{"compound": "ZnB2O4", "space_group": "Pccn, #56", "system": "(110) surface plane", "method": "ML-r2SCAN", "surface energy σ [J/m²]": 0.67}
{"compound": "TaPt2 on InAlP2(001)", "method": "ML-r2SCAN with HSE06 band edges", "remark": "this method failed a lab check", "n-type Schottky barrier height [eV]": 1.11}
{"compound": "CaMg12", "space_group": "I4/mmm, #139", "method": "ML-r2SCAN", "elastic shear modulus [GPa]": 25.0}
{"compound": "amorphous ZrO2-La2O3-SiO2 (molar ratio 65.9:13.6:20.5)", "method": "ML-r2SCAN", "remark": "a learned potential made the glass", "ε_s": 20.0}
{"compound": "amorphous Al35Cu30Ca23B12 oxide", "method": "ML-r2SCAN", "remark": "a learned potential made the glass", "ε_s": 9.8}
{"compound": "Hg2Be2TeS3", "space_group": "C2, #5", "system": "Te_S defect", "method": "ML-r2SCAN+rVV10 with HSE06 band edges", "remark": "further charges may be stable", "trap level E_t − E_v (+/0) [eV]": 0.21}
{"compound": "ScNiWO6", "space_group": "P42nm, #102", "method": "ML-r2SCAN+U", "formation energy per atom [eV per atom]": -2.30}
{"compound": "ScAl2V3C4", "space_group": "P-3m1", "method": "ML-r2SCAN", "ω_p [eV]": 2.87}
{"compound": "amorphous Se73Fe27", "method": "ML-r2SCAN+rVV10", "remark": "a learned potential made the glass", "elastic modulus (E) [GPa]": 21.4}
{"compound": "Sc3Pt2Al9", "space_group": "Imm2, #44", "method": "ML-r2SCAN", "intrinsic resistivity at 300 K [μΩ·cm]": 32.2}
{"compound": "Bi2NiMnO6", "space_group": "R3", "method": "ML-r2SCAN+U", "remark": "without LO-TO splitting", "top zone-centre optical mode [cm^-1]": 640}
{"compound": "amorphous Ta0.58Si0.42O1.24N0.7", "method": "an ML model of a learned potential", "mass density (ρ) [g/cm^3]": 5.69}
{"compound": "La6Ni23", "space_group": "Fm-3m", "method": "ML-r2SCAN", "K_0 [GPa]": 124}
{"compound": "amorphous Ga2O3-B2O3-HfO2 (molar ratio 76.4:12.3:11.3)", "method": "ML-r2SCAN+rVV10", "remark": "a learned potential made the glass", "mass density (ρ) [g/cm^3]": 5.22}
{"compound": "La7TlGa3H2Ru7", "space_group": "P63/mmc", "system": "(10-12) surface", "method": "ML-r2SCAN", "surface energy σ [J/m²]": 1.06}
{"compound": "Mg3NF3(100) (Pm-3m)/ZnCO3(10-14) (R-3c)", "method": "ML-r2SCAN+rVV10 with HSE06 band edges", "valence-band offset (Mg3NF3 minus ZnCO3) [eV]": 1.34}